Estimates, from a fitted model

# ML-estimated thermal conductivity k [W/(cm K)]; ML-estimated CTE [ppm/°C]; ML-estimated volume per atom [Å^3]; ML-estimated incompressibility [GPa]
La0.743Fe2.9Co1.1Sb12 0.0152 13.4 22.5 90
KPSn (Pnma, orthorhombic) 0.0240 19.0 29.4 32.4
TiTe1.4S0.6 0.0435 15.6 24.5 33.7
Rb6B2As5Sb 0.0083 29.9 33.3 16.9
Mg$_2$Ge$_{0.85}$Si$_{0.15}$ 0.0401 14.5 21.6 54
AsLa$_2$Sn 0.0279 12.6 30.7 62
I2O7 (C2/c) 0.056 27.5 14.37 28.5
Tm$_{0.7}$Ti$_{0.3}$CoSb 0.0383 11.1 18.76 115
Ni$_{0.2425}$K$_{0.7275}$Sb$_2$ 0.0124 24.2 31.6 23.2
CsBiTe2 0.0057 22.5 40.3 26.2
Br$_8$Na$_2$Sr$_3$ 0.0079 32.8 32.2 21.3
Cl$_3$IMn 0.0091 29.0 28.5 15.2
CuH$_4$O$_6$S 0.0238 16.1 9.31 37.2
AlHo$_4$Pd 0.0260 13.1 25.2 63
KHo(SO4)2 0.0229 17.5 13.37 47.5
CoPV 0.102 10.0 11.57 205